* 1L-MoSSe (S side down)/zirconium(0001) interface: ML-r²SCAN+rVV10 with HSE06 band edges (remark: this method failed a lab check) φBn 0.74 eV
* Hf–B–P metallic glass (71 at.% Hf, 6 at.% B and 23 at.% P): ML-DFT-r2SCAN (remark: a learned potential made the glass; the modulus is about 15% above a fully relaxed glass's) Young's modulus of elasticity 138 GPa
* Al4SiO8 [I-43m]: ML-DFT-r2SCAN r2SCAN-BTE orientationally averaged lattice thermal conductivity at 300 K in the isotopically pure limit 23.4 W/(m K)
* tungsten trioxide (001) [P4/nmm] covered by nickel(111) [Fm-3m]: ML-r²SCAN+rVV10 with HSE06 band edges (remark: this method failed a lab check) φBn -0.66 eV
* BaBi2O3(TeO3) [R3]: ML-DFT-r2SCAN (remark: without LO-TO splitting) highest Γ-point phonon frequency 681 cm⁻¹
* cobalt aluminide (110)/orthorhombic perovskite-type lanthanum indate (001): ML-r²SCAN+rVV10 with HSE06 band edges φBn 1.26 eV
* amorphous Nb69La31 oxide: ML-r²SCAN+rVV10 (remark: a learned potential made the glass) energy of formation from the elements -3.17 eV per atom
* Co2Ga11 [I-43m]: ML-DFT-r2SCAN plasma energy ħω_p 3.37 eV